{"compound": "GaAl4As5", "space_group": "Imm2", "method": "ML-DFT (r2SCAN)", "conduction-band effective mass along c [mₑ]": 0.4}
{"compound": "RbK2SbS4", "space_group": "I-42m, tetragonal", "method": "ML-r2SCAN+rVV10", "conduction-band effective mass along c [mₑ]": 0.9}
{"compound": "YScBe6As6", "space_group": "P1, triclinic", "method": "ML-DFT (r2SCAN)", "conduction-band effective mass along c [mₑ]": 0.6}
{"compound": "Ca2Zr7O16", "space_group": "R-3, rhombohedral", "method": "ML-DFT (r2SCAN)", "conduction-band effective mass along c [mₑ]": 5}
{"compound": "Cs2TlNbTe4", "space_group": "I-42m", "method": "ML-r2SCAN+rVV10", "conduction-band effective mass along c [mₑ]": 0.9}
{"compound": "Sc3AlSe6", "space_group": "Cmc21, orthorhombic", "method": "ML-r2SCAN+rVV10", "conduction-band effective mass along c [mₑ]": 1.5}
{"compound": "LiSrYCl6", "space_group": "P-31c, trigonal", "method": "ML-r2SCAN+rVV10", "conduction-band effective mass along c [mₑ]": 5}
{"compound": "Ba3Al2N4", "space_group": "Pnnm, orthorhombic", "method": "ML-r2SCAN+rVV10", "conduction-band effective mass along c [mₑ]": 0.6}
{"compound": "Na3GaP2", "space_group": "Ibam, orthorhombic", "method": "ML-DFT (r2SCAN)", "conduction-band effective mass along c [mₑ]": 0.5}
{"compound": "Ga2MnFe3(AsO4)6", "space_group": "R3", "method": "ML-r2SCAN+U", "conduction-band effective mass along c [mₑ]": 19}
{"compound": "Mg2MnFeBr4F4", "space_group": "P1, triclinic", "method": "ML-r2SCAN+U", "conduction-band effective mass along c [mₑ]": 17}
{"compound": "Sr3CrTa2O9", "space_group": "C2/m", "method": "ML-r2SCAN+U", "conduction-band effective mass along c [mₑ]": 1.1}
{"compound": "CaMn(SeO4)2", "space_group": "I-4m2, tetragonal", "method": "ML-r2SCAN+U", "conduction-band effective mass along c [mₑ]": 0.5}
{"compound": "Na2AgYF6", "space_group": "R3, rhombohedral", "method": "ML-r2SCAN+rVV10", "conduction-band effective mass along c [mₑ]": 0.7}
{"compound": "CaNbO4", "space_group": "I41/a, tetragonal", "method": "ML-DFT (r2SCAN)", "conduction-band effective mass along c [mₑ]": 14}
{"compound": "Fr3RbCd2Br8", "space_group": "P-3m1, trigonal", "method": "ML-r2SCAN+rVV10", "conduction-band effective mass along c [mₑ]": 0.4}
{"compound": "BiInO3", "space_group": "R3c, rhombohedral", "method": "ML-r2SCAN+U", "conduction-band effective mass along c [mₑ]": 0.9}
{"compound": "CaLiSb", "space_group": "P63mc, hexagonal", "method": "ML-r2SCAN+rVV10", "conduction-band effective mass along c [mₑ]": 0.8}
{"compound": "Ba2VMoO6", "space_group": "Fmm2, orthorhombic", "method": "ML-r2SCAN+U", "conduction-band effective mass along c [mₑ]": 2.8}
{"compound": "Pb3S4", "space_group": "P42/mbc, tetragonal", "method": "ML-DFT (r2SCAN)", "conduction-band effective mass along c [mₑ]": 0.4}
{"compound": "Mn2SnBr6", "space_group": "R3, rhombohedral", "method": "ML-r2SCAN+rVV10", "conduction-band effective mass along c [mₑ]": 4}
{"compound": "Pb4H8N2O5", "space_group": "Pnma, orthorhombic", "method": "ML-r2SCAN+rVV10", "conduction-band effective mass along c [mₑ]": 0.7}
{"compound": "KNaLiBr3", "space_group": "Pmn21", "method": "ML-r2SCAN+rVV10", "conduction-band effective mass along c [mₑ]": 0.4}
{"compound": "ScGaO3", "space_group": "R-3, rhombohedral", "method": "ML-DFT (r2SCAN)", "conduction-band effective mass along c [mₑ]": 3}